Note: every value here is a machine-learned estimate of the named method's result; none was calculated or measured. Some random noise has been added.

System: the La–Hf complex (La_Si–Hfᵢ) in diamond cubic silicon (#227); functional: ML-estimated DFT-HSE06; binding energy of the complex (positive means attraction) for neutral defects: 2.5 eV.
The binding energy (positive if they attract) (between neutral defects) obtained with ML-estimated DFT-HSE06 for a Na–As defect pair (Na_{Ge}–As_{Si}) in zinc-blende SiGe (alloy with ordered site occupancy) is about 1.9 eV.
In this work, the neutral-interstitial binding energy for one Ti atom in an interstitial position trapped by a vacancy with two Ga on neighbouring lattice sites in diamond-cubic germanium (Fd-3m) at the ML-estimated DFT-HSE06 level is 2.69 eV.
Using ML-estimated DFT-HSE06, we find that the binding energy for neutral defects (isolated defects minus complex) for the (Na_i–Ga_Ge) defect complex in diamond-cubic Ge (Fd-3m, cubic) is 1.1 eV.
Question: For a nitrogen–chlorine defect pair ($\mathrm{N_{i}}$–$\mathrm{Cl_{i}}$) in α-Ge, what is the binding energy (positive if they attract) (between neutral defects) in ML-estimated DFT-HSE06? Answer: 1.4 eV.
